1. Al4SbAs3 (P-43m): ML-r²SCAN+rVV10 elastic shear modulus 40.7 GPa
2. Al1 Ge1 Li1 S4 (I-4): ML-r²SCAN+rVV10 elastic shear modulus 20.0 GPa
3. Al2 Au1 Fe8 Zr1 (F-43m): ML-r²SCAN elastic shear modulus 66 GPa
4. MnCd2Sn2As7 (Fmmm): ML-r²SCAN elastic shear modulus 19.2 GPa